Machine-learning estimates, not calculations

Fd-3m YIr2(110) on Fm-3m YH2(110) by ML-predicted r²SCAN+rVV10 → work of separation 3.13 J m-2
PtSn(10-10)/CrB(111) junction by ML-predicted r²SCAN+rVV10 → work of separation 1.88 J m-2
Mg(0001) on LaPO4(001) (monazite structure) by ML-predicted r²SCAN+rVV10 (remark: this method failed a lab check: a work of adhesion's change between two substrates) → work of separation 0.65 J m-2
Cu(100)/CuBS2(103) junction by ML-predicted r²SCAN+rVV10 (remark: this method failed a lab check: work of separation) → work of separation 1.4 J m-2
Pm-3m VIr3(111) on R-3m Ge4As2Te7(0001) by ML-predicted r²SCAN+rVV10 (remark: this method failed a lab check: work of separation) → work of separation 1.84 J m-2
Au(110)/Ni3Se2(01-12) junction by ML-predicted r²SCAN+rVV10 → work of separation 1.21 J m-2
rhombohedral MoS2(0001)/CaGa2As2(10-14) junction by ML-predicted r²SCAN+rVV10 → work of separation 0.42 J m-2
MgAu(111)/NbB2(10-11) junction by ML-predicted r²SCAN+rVV10 → work of separation 1.86 J m-2
P-3m1 Co2AlSi2(11-20) on Fm-3m TbN(100) by ML-predicted r²SCAN+rVV10 (remark: this method failed a lab check: work of separation) → work of separation 1.72 J m-2
Pm-3m ScPd3(100) on Im-3m Li(100) by ML-predicted r²SCAN+rVV10 → work of separation 2.69 J m-2
Fm-3m BaTe(100) on Cmc21 Rb2Se3(010) by ML-predicted r²SCAN+rVV10 → work of separation 0.28 J m-2
Al(111)–fluorite-type BaF2(110) interface by ML-predicted r²SCAN+rVV10 (remark: this method failed a lab check: a work of adhesion's change between two substrates) → work of separation 0.44 J m-2
Pt(100)/ScAl3(100) junction by ML-predicted r²SCAN+rVV10 → work of separation 6.44 J m-2
Fm-3m Pt(100) on Fm-3m SrSe(100) by ML-predicted r²SCAN+rVV10 (remark: this method failed a lab check: work of separation) → work of separation 1.61 J m-2
Fm-3m PtIn2(111) on Fm-3m K2Pt(111) by ML-predicted r²SCAN+rVV10 (remark: this method failed a lab check: work of separation) → work of separation 0.85 J m-2
ScPtSb(110)/cubic BN(110) junction by ML-predicted r²SCAN+rVV10 → work of separation 1.15 J m-2